The following values are all machine-learning estimates of the named functional's results, rather than calculations or measurements. Some random noise has been added.

Q: What is the surrogate HSE06 pair binding strength (energy by which the neutral pair lies below its separate neutral constituents) for a single Au interstitial in the first coordination shell of As substituting for Al in LaAlO3? A: about 3.4 eV.
The defect-pair binding energy (all species neutral, positive for attraction) obtained with surrogate HSE06 for substitutional W on the Hf site in the first coordination shell of a single Cl atom replacing O in HfSiO4 is about 4.4 eV.
Q: What is the surrogate HSE06 defect-pair binding energy for a single Fe interstitial taken up by the O monovacancy in rutile TiO2 (remark: all defects neutral)? A: 0.2 eV.
In the case of Cl substituting for P adjacent to one La atom in place of a host Ga atom in GaP, the association energy (energy released on pairing, with all species neutral) from surrogate HSE06 is 1.51 eV.
Note that the surrogate HSE06 complex binding energy (sum of the two neutral formation energies minus that of the neutral pair) for the 1NN complex of one vanadium atom in place of a host Mg atom with a single N interstitial in rock-salt MgO is 4.77 eV.
Here the pairwise binding energy for a complex of one Bi atom in place of a host Hf atom and one H atom in an interstitial position at nearest-neighbour separation in monoclinic HfO2 (remark: all defects neutral) is given by surrogate HSE06 as 2.1 eV.
Within the surrogate HSE06 approximation, the binding energy for a single Sc interstitial in the first coordination shell of Co occupying one B site in cubic BN (remark: all defects neutral) takes the value 4.6 eV.
The pairing energy (isolated neutral defects minus neutral pair, positive if bound) that surrogate HSE06 assigns to a defect pair in bulk 2H-WSe2 with one Ni atom in place of a host W atom next to substitutional Sr on the W site is about 0.6 eV.
The surrogate HSE06 number for the neutral binding energy (referenced to the two isolated neutral defects, positive if pairing is favoured) of Ag on the Hf sublattice and Cu at an interstitial site in adjacent positions in the HfSiO4 lattice is about 6.47 eV.
Entry for S at a site normally held by O as a nearest neighbour of H at an interstitial site in HfO2 (P21/c): surrogate HSE06 pair stabilization energy (energy saved by combining two neutral defects into a neutral complex) = 0.24 eV.
With the surrogate HSE06 functional, the defect binding energy (pair and separate parts all uncharged, positive means bound) for a complex of a single Br atom replacing Sb and one Ag atom in an interstitial position at nearest-neighbour separation in zinc-blende GaSb works out to about 0.7 eV.
What does surrogate HSE06 give for the defect-pair binding energy of the Bi_Sr substitutional defect and the W interstitial side by side in SrTiO3 (I4/mcm) (remark: all defects neutral)? 1.4 eV.
Next is zinc-blende ZnTe with one Zr atom in place of a host Zn atom sitting right next to a single N atom replacing Te (remark: all defects neutral), where surrogate HSE06 puts the pair binding energy at 3.4 eV.
With the surrogate HSE06 functional, the defect-defect binding energy for the first-neighbour pair formed by a single Na interstitial and Ba occupying one Ca site in CaF2 (remark: all defects neutral) works out to 1.2 eV.
System: the nearest-neighbour pair of one Bi atom in place of a host Hf atom and a single Hf vacancy in HfZrO4 (remark: all defects neutral); functional: surrogate HSE06; pairwise binding energy: about 3.03 eV.
In the case of a complex of one N atom in an interstitial position and an extra B atom between lattice sites at nearest-neighbour separation in monoclinic HfO2, the binding energy (energy released when two neutral defects form a neutral pair) from surrogate HSE06 is 5.3 eV.
At the surrogate HSE06 level, the pair binding energy (energy of the isolated neutral defects minus that of the neutral pair) for the O vacancy in the first coordination shell of substitutional Ru on the La site in La2O3 (P-3m1) is 1.0 eV.
